Machine-learning estimates, not calculations

Cmcm HfGe2(010) on Pnnm PtO2(100) was studied in estimated r²SCAN+rVV10 (remark: this method failed a lab check: work of separation), where its work per unit area to separate the interface into two free surfaces equals 4.8 J/m^2.
a tetragonal AlInP2(001) [zincblende (100)]/cubic C(100) junction was studied in estimated r²SCAN+rVV10, where its work per unit area to separate the interface into two free surfaces equals 3.1 J/m^2.
a cubic Mo3Si(111)/hexagonal Re(0001) junction was studied in estimated r²SCAN+rVV10, where its work per unit area to separate the interface into two free surfaces equals 4.7 J/m^2.
Within estimated r²SCAN+rVV10, a hexagonal MgB2(10-11)/bcc Cs(110) junction is found to have a work per unit area to separate the interface into two free surfaces of 0.7 J/m^2.
Im-3m Fe(100) on Pm-3m YPt3(111) was studied in estimated r²SCAN+rVV10, where its work per unit area to separate the interface into two free surfaces equals 3.5 J/m^2.
Within estimated r²SCAN+rVV10, a cubic ZrN(100)/half-Heusler LiZnN(100) junction (remark: this method failed a lab check: work of separation) is found to have a work per unit area to separate the interface into two free surfaces of 1.5 J/m^2.
Within estimated r²SCAN+rVV10, a cubic SrPd2(111)/cubic Pd3Sn(111) junction is found to have a work per unit area to separate the interface into two free surfaces of 2.3 J/m^2.
Fm-3m Co2MnGa(100) on Pm-3m SrMg(100) was studied in estimated r²SCAN+rVV10, where its work per unit area to separate the interface into two free surfaces equals 3 J/m^2.
Within estimated r²SCAN+rVV10, a cubic CaF2(110)/perovskite KTaO3(100) junction is found to have a work per unit area to separate the interface into two free surfaces of 0.8 J/m^2.
a fcc Pt(111)/cubic K2PtCl6(110) junction was studied in estimated r²SCAN+rVV10 (remark: this method failed a lab check: work of separation), where its work per unit area to separate the interface into two free surfaces equals 0.6 J/m^2.
Within estimated r²SCAN+rVV10, a cubic HoTl(111)/hexagonal Co(10-11) junction is found to have a work per unit area to separate the interface into two free surfaces of 3 J/m^2.
Within estimated r²SCAN+rVV10, a cubic LaRu2(110)/cubic LaCd(110) junction is found to have a work per unit area to separate the interface into two free surfaces of 2.9 J/m^2.
a cubic Nb3Ge(110)/bcc Na(110) junction was studied in estimated r²SCAN+rVV10, where its work per unit area to separate the interface into two free surfaces equals 1.4 J/m^2.
Within estimated r²SCAN+rVV10, I4/mmm In(101) on P63/mcm Hf5Si3(0001) is found to have a work per unit area to separate the interface into two free surfaces of 2.6 J/m^2.
Within estimated r²SCAN+rVV10, Os(0001) on ZrO2(001) (baddeleyite structure) (remark: this method failed a lab check: a work of adhesion's change between two substrates) is found to have a reversible work per unit area to separate the interface into two free surfaces of 1.7 J/m^2.
a cubic Laves phase YPt2(111)/tetragonal Sr2ZnN2(001) junction was studied in estimated r²SCAN+rVV10 (remark: this method failed a lab check: work of separation), where its work per unit area to separate the interface into two free surfaces equals 1.5 J/m^2.
Within estimated r²SCAN+rVV10, an orthorhombic Zr3AlN(021)/cubic Si(100) junction (remark: this method failed a lab check: work of separation) is found to have a work per unit area to separate the interface into two free surfaces of 3.1 J/m^2.
a trigonal NiTe2(0001)/trigonal MgBr2(0001) junction was studied in estimated r²SCAN+rVV10 (remark: this method failed a lab check: work of separation), where its work per unit area to separate the interface into two free surfaces equals 0.2 J/m^2.
Within estimated r²SCAN+rVV10, a cubic Laves phase PrPt2(100)/α-Al(110) junction is found to have a work per unit area to separate the interface into two free surfaces of 3.4 J/m^2.
Within estimated r²SCAN+rVV10, a hexagonal Ti2InN(0001)/antifluorite K2S(111) junction (remark: this method failed a lab check: work of separation) is found to have a work per unit area to separate the interface into two free surfaces of 0.5 J/m^2.
a face-centered cubic Ag(100)/monoclinic CuAl(11-2) junction was studied in estimated r²SCAN+rVV10, where its work per unit area to separate the interface into two free surfaces equals 2.1 J/m^2.
Cu(111) on O-ended PtCoO2(0001) (delafossite structure) was studied in estimated r²SCAN+rVV10 (remark: this method has passed no lab check, and failed one on pairs that react), where its reversible work per unit area to separate the interface into two free surfaces equals 3 J/m^2.
Within estimated r²SCAN+rVV10, a tetragonal SnO(001)/tetragonal Bi2O2Se(103) junction is found to have a work per unit area to separate the interface into two free surfaces of 0.4 J/m^2.
Within estimated r²SCAN+rVV10, a cubic ZrN(100)/trigonal IrGe4(0001) junction is found to have a work per unit area to separate the interface into two free surfaces of 2 J/m^2.